Estimates, from a fitted model

For each compound: ML-estimated band gap [electron volts]; ML-estimated formation enthalpy [eV atom⁻¹]; ML-estimated volume per atom [Å³]
Ge₀.₃₅TePb₀.₆₅ is 0.42 -0.31 31.4
Mn₀.₉Mg₀.₁TlP₃S₆ is 1.98 -0.46 23.3
Na2CdSn2Se6 is 2.12 -0.70 29.2
Zn₀.₃₂Mn₀.₆₈Ga₂Se₄ is 2.46 -0.80 24.5
CoSi₃P₂.₄Sb₀.₆ is 1.14 -0.33 16.52
Na₈GeTe₆ is 1.68 -0.88 30.9
CsPb₂Cl₀.₆₈Br₄.₃₂ is 3.73 -1.30 33.6
TiBi₂Cs₅Br₁₅ is 1.97 -1.49 37.1